| Crystal | Functional | Remark | Interfacial cleavage energy [J/m^2] |
|---|---|---|---|
| lanthanum oxybromide (001) with an osmium(0001) overlayer | ML-r2SCAN+rVV10 | this method failed a lab check | 0.48 |
| Al(111) on SrMoO4(112) (scheelite structure) | ML-r2SCAN+rVV10 | this method failed a lab check | 0.74 |